A fitted model's guesses for possibly hypothetical materials (not calculations):

Compound, Symmetry, Theory, Bulk modulus [GPa]
MgW2O7, R3m, ML-DFT (r2SCAN), 99
CuGe₃SbTe, No. 156, ML-r2SCAN+rVV10, 60
Zr2Mn2Fe2Si5, Ibam, ML-DFT (r2SCAN), 147
Ge₈InRh, No. 18, ML-DFT (r2SCAN), 78